formula, method, remark, result
amorphous Ge43Sb12Te39Se6, ML-HSE06 hybrid DFT, a learned potential made the glass, estimated E_gap (excl. tail states) 1.25 eV
amorphous (SiO2)0.85(CaO)0.15, ML-HSE06 hybrid DFT, a learned potential made the glass, estimated band gap including tail states 5.64 eV
amorphous Si66Al23Hf11 oxide, ML-HSE06 hybrid DFT, a learned potential made the glass, estimated band gap including tail states 5.75 eV
amorphous Ta0.56Si0.32Al0.08Sc0.04O2.026N0.129, ML-r2SCAN meta-GGA, a learned potential made the glass, estimated band gap including tail states 3.33 eV
amorphous (SiO2)0.547(Sc2O3)0.207(Ta2O5)0.127(SrO)0.12, ML-HSE06 hybrid DFT, a learned potential made the glass, estimated band gap including tail states 5.30 eV
amorphous Si7As28S65, ML-HSE06 hybrid DFT, a learned potential made the glass, estimated E_gap (excl. tail states) 2.94 eV
amorphous Se32Ti26Ta21Y21 oxide, ML-r2SCAN meta-GGA, a learned potential made the glass, estimated band gap including tail states 3.05 eV
amorphous As38Ta32Y30 oxynitride with 20% N, ML-HSE06 hybrid DFT, a learned potential made the glass, estimated band gap including tail states 3.76 eV
amorphous Ta0.61Si0.39O1.592N0.475, ML-r2SCAN meta-GGA, a learned potential made the glass, estimated band gap including tail states 2.63 eV
amorphous (TiO2)0.455(MgO)0.296(SiO2)0.19(La2O3)0.058, ML-r2SCAN meta-GGA, a learned potential made the glass, estimated band gap including tail states 3.21 eV
amorphous Te18Si26S30Se26, ML-HSE06 hybrid DFT, a learned potential made the glass, estimated E_gap (excl. tail states) 2.45 eV
amorphous Ge17As41Te36Se6, ML-r2SCAN+D3, a learned potential made the glass, estimated E_gap (excl. tail states) 1.12 eV